| formula | symmetry | case | method | remark | result |
|---|---|---|---|---|---|
| tetragonal Zr₂Si | #140 | (112) face | ML-r2SCAN | - | adsorption energy of OH by r2SCAN -2.58 eV |
| rhombohedral Ac₄SbS₃ | #166 | - | ML-r2SCAN | - | shear modulus 35.4 GPa |
| tetragonal K₆SrCu₁₄Hg₇O₁₈ | #81 | - | ML-PBE0 | - | electronic permittivity 3.86 |
| Mn2CdCuN4O12 | P-1 | - | ML-HSE06 | - | electronic permittivity 3.04 |
| ZrTe₂/monolayer PtS₂ | - | - | ML-r2SCAN+rVV10 with HSE06 band edges | this method failed a lab check | electron barrier 0.79 eV |
| cubic K₄Ra(CN₂)₃ | #229 | (100) face | ML-r2SCAN+rVV10 | - | ionization energy 2.80 eV |
| orthorhombic TiSi(110) on an orthorhombic SiS₂(010) substrate | - | - | ML-r2SCAN+rVV10 | this method failed a lab check | work of separation 0.47 J/m² |
| orthorhombic MgBeS₂ | #26 | (110) face, from the bulk band edges | ML-r2SCAN | - | ionization energy 6.54 eV |